All results below come from a machine-learned surrogate that estimates what the named method would give; none is a calculation or measurement. Some random noise has been added.

[surrogate HSE06] The pairwise binding energy for the Re_Si substitutional defect adjacent to an interstitial Mn atom in 4H-SiC (remark: all defects neutral) is 3.10 eV.
Turning to a defect pair in monolayer MoS2 with an adsorbed Ni atom next to an adsorbed Mo atom, the surrogate HSE06 defect binding energy (pair and separate parts all uncharged, positive means bound) amounts to about 2.19 eV.
For a system consisting of Al on the Ga sublattice immediately neighbouring Ni at an interstitial site in wurtzite GaN, the surrogate HSE06 defect-pair binding energy (all species neutral, positive for attraction) is 0.59 eV.
Here the association energy (energy released on pairing, with all species neutral) for an extra Ag atom between lattice sites and Zr at a site normally held by Be on neighbouring sites in BeO is given by surrogate HSE06 as 0.2 eV.
With the surrogate HSE06 functional, the neutral binding energy (referenced to the two isolated neutral defects, positive if pairing is favoured) for zircon, ZrSiO4 containing a single Au interstitial and Bi at a site normally held by O as nearest neighbours works out to about 1.5 eV.
Turning to a vacant Ge site directly beside Cl at an interstitial site in rutile GeO2, the surrogate HSE06 pair dissociation energy (energy needed to split the neutral pair into isolated neutral defects) amounts to 7.6 eV.
The surrogate HSE06 neutral complex binding energy for Pd at an interstitial site and a single Au interstitial on neighbouring sites in bixbyite Sc2O3 is 3.34 eV.
For a system consisting of an extra W atom between lattice sites paired with substitutional Au on the Ge site at nearest-neighbour distance in quartz-type GeO2, the surrogate HSE06 pair dissociation energy (energy needed to split the neutral pair into isolated neutral defects) is about 6.78 eV.
The surrogate HSE06 result for the defect-pair binding energy (all species neutral, positive for attraction) of substitutional Sb on the P site paired with Zr substituting for Ga at nearest-neighbour distance in zinc-blende GaP is -0.1 eV.
When the nearest-neighbour pair of the V_Al defect and Be substituting for La in rhombohedral LaAlO3 is treated with surrogate HSE06, the pair dissociation energy (energy needed to split the neutral pair into isolated neutral defects) is 1.36 eV.
Result for the Cl_O substitutional defect paired with one Cl atom in place of a host O atom at nearest-neighbour distance in bixbyite In2O3 (remark: all defects neutral), surrogate HSE06 level, pair binding energy: -0.4 eV.
Modelling the nearest-neighbour configuration of the Ca_Zr substitutional defect and the Si-on-O substitution in HfZrO4 with surrogate HSE06, one finds that the neutral-pair binding energy is about 3.5 eV.
Question: For the first-neighbour pair formed by the Ag-on-Ga substitution and an extra Ti atom between lattice sites in GaN, what is the neutral-state binding energy in surrogate HSE06? Answer: 5.17 eV.
We report the surrogate HSE06 pair binding energy (energy of the isolated neutral defects minus that of the neutral pair) for monolayer WSe2 containing S at a site normally held by Se and a single Cu adatom as nearest neighbours as about 0.8 eV.
In the case of the In-on-Si substitution and substitutional Sc on the Si site in adjacent positions in the Si2N2O lattice, the pair dissociation energy (energy needed to split the neutral pair into isolated neutral defects) from surrogate HSE06 is about 0.2 eV.
In this work, the defect binding energy (pair and separate parts all uncharged, positive means bound) for InP (F-43m) containing Al at an interstitial site and a single Pt interstitial as nearest neighbours at the surrogate HSE06 level is about 1.17 eV.
The short answer is that the surrogate HSE06 binding energy for a defect pair in β-Ga2O3 with the Si_O substitutional defect next to substitutional Ta on the Ga site (remark: all defects neutral) is about 0.3 eV.
Density functional theory with surrogate HSE06 puts the defect-defect binding energy for the Mn interstitial and the Sb_Se substitutional defect in adjacent positions in the zinc-blende ZnSe lattice (remark: all defects neutral) at 2.5 eV.
